Machine-learning estimates, not calculations

crystal; method; remark; work of separation [J/m²]
cubic Nb(110)/orthorhombic Sr2PdO3(101); ML-r2SCAN+rVV10; this method failed a lab check: work of separation; 2.3
hexagonal Ti2GaN(0001)/monoclinic BiVO4(010); ML-r2SCAN+rVV10; this method failed a lab check: work of separation; 4.1
hexagonal Pd2Si(0001)/trigonal Ho2O2Se(0001); ML-r2SCAN+rVV10; this method failed a lab check: work of separation; 1.5
cubic VIr3(100)/cubic Li3NbO4(100); ML-r2SCAN+rVV10; this method failed a lab check: work of separation; 1.4